Machine-learning estimates for materials that may not exist (not simulated directly).

## CaAl2O4 (space group P21/c), N on O's site
an ML model of the study of a defect (r2SCAN, against HSE06's band edges) results
remark: further charges may be stable
defect formation energy (DFE) with EF at the center of the band gap, under defect-favoring growth conditions: 2.4 eV